Surrogate-model predictions (not simulated directly)

compound; method; remark; result
SrZrO3/Ca0.5Pb0.5HfO3 on BaSnO3(001); an ML model of a dielectric-dependent hybrid + SOC; this method failed a lab check; valence band offset of SrZrO₃ with respect to Ca₀.₅Pb₀.₅HfO₃ -1.39 eV
KNbO₃/PbTiO₃ interface, coherently strained to (001)-oriented SrZr₀.₂₅Sn₀.₇₅O₃; an ML model of a dielectric-dependent hybrid + SOC; this method failed a lab check; valence band offset of KNbO₃ with respect to PbTiO₃ -0.82 eV
β-Al₁.₂₅In₀.₂₅Ga₀.₅O₃/β-(Al₀.₆₂₅Ga₀.₃₇₅)₂O₃ interface, coherently strained to (001)-oriented β-Al₀.₂₅Ga₁.₇₅O₃; an ML model of a dielectric-dependent hybrid + SOC; this method failed a lab check; valence band offset of β-Al₁.₂₅In₀.₂₅Ga₀.₅O₃ with respect to β-Al₁.₂₅Ga₀.₇₅O₃ 0.01 eV
NaTaO3/PbSn0.5Ti0.5O3 on BaSnO3(001); an ML model of a dielectric-dependent hybrid + SOC; this method failed a lab check; valence band offset of NaTaO₃ with respect to PbSn₀.₅Ti₀.₅O₃ -0.63 eV